Machine-learning estimates (not first-principles results):

Task: estimate the ML model of a learned potential result for Ta$_{0.54}$Si$_{0.32}$La$_{0.14}$O$_{1.1}$N$_{0.733}$ glass.
Answer: dens. 6.1 g cm⁻³

Task: estimate the ML model of a learned potential result for (Al$_2$O$_3$)$_{0.316}$(MgO)$_{0.539}$(TiO$_2$)$_{0.079}$(SiO$_2$)$_{0.066}$ glass.
Answer: dens. 2.9 g cm⁻³

Q: What does an ML model of a learned potential give for amorphous Ti66Si34 oxide?
A: The dens. is 3.4 g cm⁻³.

Task: estimate the ML model of a learned potential result for Si$_{0.54}$Sc$_{0.27}$Mg$_{0.19}$O$_{1.02}$N$_{0.437}$ glass.
Answer: dens. 3.0 g cm⁻³

Q: What does an ML model of a learned potential give for Ge$_{48}$Si$_{13}$Te$_{13}$Se$_{26}$ glass?
A: The dens. is 4.5 g cm⁻³.

Task: estimate the ML model of a learned potential result for La$_{15}$As$_{55}$Te$_{22}$Se$_8$ glass.
Answer: dens. 5.2 g cm⁻³

Task: estimate the ML model of a learned potential result for amorphous Ge32Si8Se60.
Answer: dens. 4.2 g cm⁻³

Task: estimate the ML model of a learned potential result for Ge$_{24}$Te$_{68}$Se$_8$ glass.
Answer: dens. 5.2 g cm⁻³

Task: estimate the ML model of a learned potential result for Si$_{0.56}$La$_{0.44}$O$_{0.89}$N$_{0.593}$ glass.
Answer: dens. 4.7 g cm⁻³

Q: What does an ML model of a learned potential give for amorphous As53La39Ti8 oxide?
A: The dens. is 4.9 g cm⁻³.

Task: estimate the ML model of a learned potential result for (TeO$_2$)$_{0.773}$(Al$_2$O$_3$)$_{0.227}$ glass.
Answer: dens. 4.1 g cm⁻³

Task: estimate the ML model of a learned potential result for amorphous Se94Mg6 oxide.
Answer: dens. 3.7 g cm⁻³

Task: estimate the ML model of a learned potential result for Si$_{0.48}$Y$_{0.41}$Sc$_{0.11}$O$_{0.888}$N$_{0.568}$ glass.
Answer: dens. 4.0 g cm⁻³

Q: What does an ML model of a learned potential give for amorphous Si69Al18Y13 oxynitride with 11% N?
A: The dens. is 2.8 g cm⁻³.

Q: What does an ML model of a learned potential give for (SiO$_2$)$_{0.591}$(Ta$_2$O$_5$)$_{0.258}$(SrO)$_{0.151}$ glass?
A: The dens. is 4.7 g cm⁻³.

Q: What does an ML model of a learned potential give for Si$_{10}$Sb$_8$S$_{82}$ glass?
A: The dens. is 2.3 g cm⁻³.

Task: estimate the ML model of a learned potential result for Y$_{0.57}$Si$_{0.31}$Ti$_{0.12}$O$_{1.312}$N$_{0.269}$ glass.
Answer: dens. 4.3 g cm⁻³

Task: estimate the ML model of a learned potential result for Ge$_{13}$As$_{22}$Te$_{51}$Se$_{14}$ glass.
Answer: dens. 5.1 g cm⁻³

Task: estimate the ML model of a learned potential result for Si$_{0.51}$Al$_{0.49}$O$_{0.877}$N$_{0.585}$ glass.
Answer: dens. 2.8 g cm⁻³

Q: What does an ML model of a learned potential give for Ge$_{18}$Sb$_5$Te$_{69}$Se$_8$ glass?
A: The dens. is 5.4 g cm⁻³.

Task: estimate the ML model of a learned potential result for amorphous La40Mg34Ta20Al6 oxide.
Answer: dens. 5.8 g cm⁻³

Q: What does an ML model of a learned potential give for Si$_{0.86}$Ta$_{0.09}$Sc$_{0.05}$O$_{1.395}$N$_{0.417}$ glass?
A: The dens. is 3.0 g cm⁻³.

Q: What does an ML model of a learned potential give for (Al$_2$O$_3$)$_{0.55}$(SrO)$_{0.45}$ glass?
A: The dens. is 3.4 g cm⁻³.

Task: estimate the ML model of a learned potential result for (La$_2$O$_3$)$_{0.522}$(Al$_2$O$_3$)$_{0.217}$(SiO$_2$)$_{0.261}$ glass.
Answer: dens. 5.1 g cm⁻³